# A fitted model's guesses

glassy Al₀.₂₇C₀.₅₃H₀.₂ (density 2.353 g/cm³)
functional: ML-r2SCAN+rVV10
remark: a learned potential made the glass
E-modulus: 191 GPa

V₂Fe₂Ni₁₈Ge₇ in I4mm
functional: ML-r2SCAN
shear modulus μ: 75 GPa

monolayer antimonene on ZrN(100)
functional: ML-r2SCAN+rVV10 with HSE06 band edges
remark: this method failed a lab check
n-type Schottky barrier: 0.5 eV

CaCu₃SnTc₃O₁₂ in P2₁
functional: ML-r2SCAN+U+rVV10
predicted energy band gap: 0.7 eV

amorphous SiO₂–HfO₂ dielectric stack incorporating a layer of Ga–In–O with cation fractions of 50% Ga and 50% In
functional: ML-r2SCAN
remark: a learned potential made the glass; this method failed a lab check; the HfO2 is largely crystalline
ΔVt: -0.04 V

In₀.₉₃₇₅Al₀.₀₆₂₅As₀.₈₇₅Sb₀.₁₂₅/MgS₀.₀₆₂₅Se₀.₅₆₂₅Te₀.₃₇₅ heterostructure, pseudomorphic on InAs(001)
functional: ML-HSE06 + spin-orbit coupling
remark: this method failed a lab check
ΔE_v (In₀.₉₃₇₅Al₀.₀₆₂₅As₀.₈₇₅Sb₀.₁₂₅ relative to MgS₀.₀₆₂₅Se₀.₅₆₂₅Te₀.₃₇₅): 1.2 eV

SiTe₂ (0001)/InGaSb₂ (100) [zincblende (110)]
functional: ML-r2SCAN+rVV10 with HSE06 band edges
remark: this method failed a lab check
n-type Schottky barrier: 0.2 eV

glassy Zn₀.₇₁Ga₀.₂₃Al₀.₀₆O₁.₁₄₅
functional: ML-r2SCAN
remark: a learned potential made the glass
dielectric constant κ (static): 12

SrAgGa₆ in P4/mmm
functional: ML-r2SCAN
predicted energy band gap: 0.0 eV

SrMg₂N₂ in P3̄m1
functional: ML-r2SCAN
remark: without LO-TO splitting
highest Γ-point phonon frequency: 506 cm-1

Re (0001) on top of La₂O₃ (0001)
functional: ML-r2SCAN+rVV10 with HSE06 band edges
n-type Schottky barrier: 1.9 eV

Cu₃Au (111) on top of Li₃PO₄ (110)
functional: ML-r2SCAN+rVV10 with HSE06 band edges
n-type Schottky barrier: 4.9 eV